Values estimated by a neural network for materials that may not exist (not simulated directly)

Crystal	Space group	Functional	Reflectance at a wavelength of 650 nm [%]
La2Rh4GaGe3	P-4m2	ML-r²SCAN	51.5
orthorhombic Ag4La2Ba	Immm	ML-r²SCAN	63.4